# Approximate values from a learned model for materials that may not exist (not first-principles results)

Calculations on In5Sn24Sb5 [F-43m] (temperature: 300) with ML-DFT-r2SCAN yield an average LTC at 300 K excluding isotope scattering, from r2SCAN Boltzmann transport calculations of 2.74 W/(m·K).

With ML-DFT-r2SCAN, we obtain for the (10-17) surface of Ac4AsS3 [R-3m] an E_surf of 0.78 J m-2.

Calculations on CuRe on amorphous HfO2 with ML-DFT-r2SCAN (remark: a learned potential made the glass; this method failed a lab check) yield an effective work function of 4.01 eV.

Calculations on Li4ZnNi2Po3 [Cmm2] with ML-DFT-r2SCAN yield an estimated bandgap of 0.00 eV.

Calculations on YAuTeS [P21/c] with ML-r2SCAN+rVV10 (remark: without LO-TO splitting) yield a highest phonon wavenumber at q = 0 (without LO–TO splitting) of 297 cm^-1.

Calculations on Ba3Sn2S7 [Pnma] with ML-DFT-HSE06 yield an estimated bandgap of 2.51 eV.

With ML-G0W0 with spin-orbit coupling, we obtain for Sr3Ge2O7 [Cmc21] an estimated bandgap of 4.43 eV.

With ML-r2SCAN+rVV10 with HSE06 band edges, we obtain for the Ba3V2O8 (0001) [R-3m]/ZrSe3 (001) [P21/m] heterojunction a valence band offset (film relative to the substrate) of -0.20 eV.

Calculations on Sr3MnCr2O9 [C2/m] with ML-r2SCAN+U yield an estimated bandgap of 0.00 eV.

With ML-DFT-r2SCAN, we obtain for the (011) surface of SrAcRh [Pmmn] a vacuum work function of 2.45 eV.

With ML-r2SCAN+rVV10, we obtain for Be3SiAs2Te2 [Pmma] a CBM effective mass of 0.36 m0.

With ML-DD-RSH-CAM, we obtain for S vacancy in Ca2ZrS4 [Pnma] (remark: further charges may be stable) an acceptor ionization energy (0/1-) of 3.88 eV.

Calculations on Sr2LaTi6Sb18Mo12 [P21/m] with ML-DFT-r2SCAN yield a bulk modulus K of 92 GPa.

With ML-DFT-r2SCAN, we obtain for a-SiO2/a-HfO2 (oxide layer: 50% La + 50% Nd) (remark: a learned potential made the glass; this method failed a lab check; the HfO2 is largely crystalline) a V_th shift of -0.621 V.

Calculations on a CaSi/Ge (111) Schottky junction with ML-r2SCAN with HSE06 band edges (remark: this method failed a lab check) yield an electron Schottky barrier of 0.57 eV.

Calculations on gallium dissolved at low concentration in ruthenium [P63/mmc] with ML-DFT-r2SCAN yield a solution energy referenced to the solute's elemental chemical potential of -0.06 eV.